Surrogate-model predictions

crystal; functional; remark; result
P63/mmc MnAs(10-10) on I4/mcm Mo2B(001); ML-r²SCAN+rVV10; -; separation work 3.23 J m⁻²
AlN(0001)A/Cs2O(0001) interface; ML-r²SCAN+rVV10; -; separation work 0.67 J m⁻²
cubic CuI(110)/LiAlSi(110) interface; ML-r²SCAN+rVV10; -; separation work 1.14 J m⁻²
RuB2(001)/Ni3Sn4(001) interface; ML-r²SCAN+rVV10; -; separation work 3.24 J m⁻²
Pd(001)/Mo2B(101) (CuAl2 structure) stack; ML-r²SCAN+rVV10; this method has passed no lab check, and failed one on pairs that react; ideal work of separation (W_sep) 4.82 J m⁻²
Os(0001) on MoO3(100) (molybdite structure); ML-r²SCAN+rVV10; this method failed a lab check: a work of adhesion's change between two substrates; ideal work of separation (W_sep) 1.2 J m⁻²
Cu6Sn5(001)/YPtSb(110) interface; ML-r²SCAN+rVV10; this method failed a lab check: work of separation; separation work 1.71 J m⁻²
Hf3AlN(021)/CsCuO(100) interface; ML-r²SCAN+rVV10; this method failed a lab check: work of separation; separation work 1.6 J m⁻²
YScO3(001)/Cu3TaSe4(110) interface; ML-r²SCAN+rVV10; -; separation work 0.96 J m⁻²
Cu3Al(100)/ZnSe(110) interface; ML-r²SCAN+rVV10; this method failed a lab check: work of separation; separation work 0.9 J m⁻²
Ba2In2O5(100)/RbN3(001) interface; ML-r²SCAN+rVV10; -; separation work 1.32 J m⁻²
P63/mmc Ti2AlC(0001) on P4/nmm PrOBr(001); ML-r²SCAN+rVV10; this method failed a lab check: work of separation; separation work 1.02 J m⁻²
Fd-3m TiW(100) [bcc (100)] on P63/mmc Nb2GaC(0001); ML-r²SCAN+rVV10; -; separation work 4.29 J m⁻²
ScAl3(100)/CoAl(110) interface; ML-r²SCAN+rVV10; -; separation work 3.58 J m⁻²
Tm(0001)/V2B3(111) interface; ML-r²SCAN+rVV10; -; separation work 3.89 J m⁻²
P63/mmc LaSeF(10-12) on P63/mmc InSe(0001); ML-r²SCAN+rVV10; -; separation work 0.3 J m⁻²
TiW(100) [bcc (100)]/LiPd(0001) interface; ML-r²SCAN+rVV10; -; separation work 3.93 J m⁻²
CaMg2As2(0001)/SnTe(100) interface; ML-r²SCAN+rVV10; -; separation work 0.57 J m⁻²
ZnAs(010)/Ge(100) interface; ML-r²SCAN+rVV10; -; separation work 1.24 J m⁻²
Fm-3m Ir(111) on Fm-3m Al(110); ML-r²SCAN+rVV10; -; separation work 4.99 J m⁻²
TaNi3(010)/NbAu2(10-10) interface; ML-r²SCAN+rVV10; -; separation work 5.52 J m⁻²
hexagonal Co(10-10)/Si(100) interface; ML-r²SCAN+rVV10; this method failed a lab check: work of separation; separation work 3.7 J m⁻²
Cr5B3(112)/Zr(10-10) interface; ML-r²SCAN+rVV10; -; separation work 4.85 J m⁻²
TiO2(112) (I4_1/amd)/Sr3GaN3(0001) interface; ML-r²SCAN+rVV10; -; separation work 0.89 J m⁻²